Output of a DFT surrogate for real and hypothetical materials:

[ML-r2SCAN+rVV10] InH20Ru4C28NO16 (Cm): mean electron mass = 13.2 m_e
[ML-r2SCAN+rVV10] C3H9IN6O (P-1): mean electron mass = 6.2 m_e
[ML-r2SCAN meta-GGA] Cs4Pb9 (P2_1/c): mean electron mass = 0.74 m_e
[ML-r2SCAN+U] Ca2TiO4 (Fd-3m): mean electron mass = 2.55 m_e